RuGa on Cd2SeTe(110) by ML-DFT (r2SCAN) → interface energy E_int 0.84 J/m^2